Surrogate-model predictions for possibly hypothetical materials (not calculations).

Calculations on hexagonal Hf₅MnAs₃(112̄0) surface (space group P6₃/mcm) with ML-r2SCAN yield a work function φ of 3.85 eV. Calculations on orthorhombic V₅Mo₅Si₆ (space group Amm2) with ML-r2SCAN yield an estimated band-gap energy of 0.00 eV. Calculations on a film of crystalline Ir₃Rh on a-ZrO₂ with ML-r2SCAN (remark: a learned potential made the glass; this method failed a lab check) yield an effective metal work function of 4.98 eV. With ML-r2SCAN+rVV10, we obtain for the platinum(110) [Fm3̄m]/magnesium chloride (0001) [P3̄m1] interface (remark: this method failed a lab check) a separation work of 0.41 J/m2. Calculations on Mg5GaAu4 (space group P4/mmm) with ML-r2SCAN yield a bulk modulus B of 81 GPa. Calculations on the zirconia(001) [P4₂/nmc]/tungsten diselenide (0001) [P6₃/mmc] heterojunction with ML-r2SCAN+rVV10 with HSE06 band edges yield a valence band offset (ZrO₂ relative to WSe₂) of -3.68 eV. Calculations on a-Te₀.₇₂Ba₀.₁₈Ti₀.₁O₁.₈₂ with ML-r2SCAN+rVV10 (remark: a learned potential made the glass) yield a Young's modulus of 40.6 GPa. With an ML model of a learned potential, we obtain for amorphous silicon aluminum strontium oxynitride (Al/(Si+Al+Sr) = 0.32, Sr/(Si+Al+Sr) = 0.24, N/(N+O) = 0.39) a mass per unit volume of 3.30 g/cm3. With ML-HSE06+SOC, we obtain for the junction between CdTe₀.₃₇₅S₀.₆₂₅ and In₀.₁₂₅Al₀.₈₇₅As₀.₁₂₅Sb₀.₈₇₅ on a (001) GaSb substrate (remark: this method failed a lab check) a valence band offset (CdS₀.₆₂₅Te₀.₃₇₅ relative to In₀.₁₂₅Al₀.₈₇₅As₀.₁₂₅Sb₀.₈₇₅) of -0.84 eV. With ML-DD-r2SCANH with spin-orbit coupling, we obtain for BaRa7Sb8Te24 (space group I-42m) an estimated band-gap energy of 0.72 eV. Calculations on triclinic SrCaAs₂WF₁₈ (space group P1̄) (at 300 K) with ML-r2SCAN+U+rVV10 yield a lattice thermal conductivity κ_pure of isotopically pure material of 0.71 W m-1 K-1. With ML-r2SCAN+rVV10, we obtain for rhombohedral YHBrCl (space group R3m) an electron effective mass m* of 1.73 m0.